# Properties predicted by machine learning for possibly hypothetical materials (not first-principles results)

* CaBi4Sb2O11 (C2/c), Bi vacancy: ML-r2SCAN with HSE06 band edges (remark: further charges may be stable) transition level above valence band (+1/0) 0.7 eV
* amorphous Si73B21Al6 oxynitride with 56% N: ML-DFT-r2SCAN (remark: a learned potential made the glass) static dielectric constant 6.2
* tetragonal Y$_{2}$BiO$_{2}$(101) on top of orthorhombic Ca$_{2}$Si(001): ML-r2SCAN+rVV10 (remark: this method failed a lab check) work of separation 1.2 J/m²
* orthorhombic Ag$_{3}$Sn(001) on top of cubic BaSnO$_{3}$(100): ML-r2SCAN+rVV10 (remark: this method failed a lab check) work of separation 1.2 J/m²
* orthorhombic Y$_{2}$CuO$_{4}$ (Cmce, no. 64): ML-r2SCAN+U bulk modulus 152 GPa
* triclinic CaNiV$_{4}$O$_{12}$ (P$\bar{1}$, no. 2): ML-r2SCAN, quasi-harmonic to first order mean linear thermal expansion at 300 K by r2SCAN 8 10⁻⁶/K
* trigonal KAs$_{3}$O$_{8}$ (P$\bar{3}$, no. 147): ML-DFT-r2SCAN mean electron mass 0.5 electron masses
* orthorhombic ZrGe(110) on top of orthorhombic BiGaO$_{3}$(100), lattice match 2: ML-r2SCAN+rVV10 with HSE06 band edges (remark: this method failed a lab check) electron barrier 0.4 eV